ML estimates for real and hypothetical materials (not calculations):

ML-r²SCANh run on Ca₂AlSe₂(AsSe₄) in Cmc2₁, neutral Se vacancy, Se-rich limit finished: ΔEf = 0.59 eV
ML-r²SCAN with hybrid band edges run on Ti₀.₉Al₀.₁O₁.₁₉N₀.₅₁ on a 4H-SiC substrate (remark: a learned potential made the glass; this method failed a lab check) finished: ΔEc (Ti₀.₉Al₀.₁O₁.₁₉N₀.₅₁ minus 4H-SiC) = -0.83 eV
an ML model of the study of a defect (r²SCAN, against HSE06's band edges, with one trapped carrier's self-interaction removed) run on Ca12Al14O33 in I-4, interstitial H (remark: further charges may be stable) finished: energy of formation of the defect with the Fermi energy at the gap centre, in the growth limit that favours it = 0.27 eV
ML-r²SCAN run on PtTi15O32 in C2, at 300 K finished: lattice thermal conductivity κl in the absence of isotopic disorder = 3.6 W/mK
ML-r²SCAN run on SbCo₃S₄ in I4̄2m, (001) surface plane finished: specific surface energy = 0.47 J/m^2
ML-r²SCAN+rVV10 with HSE06 band edges run on BaBiAuSe3 in P21/m, Se on Ba's site, in the growth that favours it most (remark: further charges may be stable) finished: formation energy with the Fermi level at midgap = 1.29 eV
ML-r²SCAN run on Al₂O₃ with a Pb₃Pd metal gate (remark: a learned potential made the glass; this method failed a lab check) finished: EWF = 4.09 eV
ML-r²SCAN run on Al₂O₃ with a largely disordered CaIr metal gate (remark: a learned potential made the glass) finished: work per unit area to separate the interface without relaxation = 3.56 J/m^2
ML-r²SCAN run on amorphous germanium-antimony-tellurium-selenium (16 at.% Ge, 30 at.% Sb, 45 at.% Te and 9 at.% Se) (remark: a learned potential made the glass) finished: DC dielectric constant = 40.1
ML-r²SCAN+rVV10 run on KIrGe in P3̄m1 finished: shear modulus = 14.7 GPa
ML-r²SCAN run on Ta₂Co/GaN (0001̄) contact finished: interfacial energy per unit area (γ_int) = 0.99 J/m^2
ML-r²SCAN run on amorphous Si86Al8Sc6 oxide (remark: a learned potential made the glass) finished: estimated gap with tail states = 4.80 eV
ML-HSE06 + spin-orbit coupling run on GaAs0.8125P0.1875/Ge on GaAs(001) (remark: this method failed a lab check) finished: valence-band edge of GaAs₀.₈₁₂₅P₀.₁₈₇₅ above that of Ge = -0.62 eV
ML-r²SCAN run on FeBS₃ in R3̄c, temperature: 300 finished: r2SCAN-BTE orientationally averaged lattice thermal conductivity at 300 K in the isotopically pure limit = 12.8 W/mK
ML-r²SCAN run on amorphous Si89Al11 oxynitride with 5% N (remark: a learned potential made the glass) finished: formation energy per atom = -2.80 eV atom⁻¹
ML-r²SCAN+U, with HSE06's ε∞ run on Li₂Ac₂SeS₃O₁₆ in P3̄m1 finished: total (electronic + ionic) dielectric constant = 10.7
ML-HSEsol run on Te3SO12 in R-3m finished: formation energy = -0.81 eV atom⁻¹
ML-r²SCAN with hybrid band edges run on La₀.₉Ca₀.₁O₁.₄₅ on a GaN substrate (remark: a learned potential made the glass; this method failed a lab check) finished: ΔEc (La₀.₉Ca₀.₁O₁.₄₅ minus GaN) = 1.65 eV
ML-r²SCAN run on Ni₂IrCu in P4/mmm, (101) surface plane finished: r2SCAN-calculated adsorption energy E_ads for OOH = 3.08 eV
ML-HSE06 run on EuCd15Ge16As24P8 in P-6c2 finished: estimated energy gap = 0.21 eV
ML-HSE06 + spin-orbit coupling run on GaAs₀.₃₁₂₅P₀.₅₆₂₅Sb₀.₁₂₅/In₀.₀₆₂₅Al₀.₇₅Ga₀.₁₈₇₅As₀.₈₁₂₅P₀.₁₈₇₅ on a (110) GaAs₀.₉₃₇₅P₀.₀₆₂₅ substrate (remark: this method failed a lab check) finished: conduction-band edge of In₀.₀₆₂₅Al₀.₇₅Ga₀.₁₈₇₅As₀.₈₁₂₅P₀.₁₈₇₅ above that of GaAs₀.₃₁₂₅P₀.₅₆₂₅Sb₀.₁₂₅ = -0.11 eV
ML-r²SCAN+rVV10 run on amorphous Sn97Zn3 oxide (remark: a learned potential made the glass) finished: formation energy per atom = -1.72 eV atom⁻¹
an ML model of the study of adsorption in HSE06 (starting from r²SCAN's structures) run on Sr₃As₂S₆ in P2₁/c, (131̄) surface plane finished: E_ads of OH (HSE06) = 0.63 eV
ML-r²SCAN run on fcc elemental silver, Ge at infinite dilution finished: dissolution energy from the elemental solute = 0.46 eV
ML-r²SCAN run on SiO₂ with a W₃Au metal gate (remark: a learned potential made the glass; this method failed a lab check) finished: EWF = 4.35 eV
ML-r²SCAN+rVV10 with HSE06 band edges run on delafossite PtCoO₂ (011̄2) contact on cubic ScN (100) (remark: this method failed a lab check) finished: φBn = 0.28 eV
ML-r²SCAN run on sodium zinc phosphate (NaZnPO₄) in P2₁/c finished: shear modulus = 21.7 GPa
ML-r²SCAN with HSE06 band edges run on TaSi2 on diamond(110) (remark: this method failed a lab check) finished: φBn = 4.32 eV
an ML model of a learned potential run on amorphous Si83La11Mg6 oxide finished: density (d) = 2.68 g/cc
ML-r²SCAN+rVV10 with HSE06 band edges run on Pt₃Sn (111)/ZrS₂ monolayer (remark: this method failed a lab check) finished: φBn = 0.47 eV
ML-r²SCAN with HSE06 band edges run on Rb₂MgF₄ in Pnma, Al substitutional on Mg (remark: further charges may be stable) finished: (+/0) defect level above the top of the valence band = 7.32 eV
ML-r²SCAN+rVV10 run on Al3Cu10P3 in Pmm2, (101) surface finished: specific surface energy = 1.22 J/m^2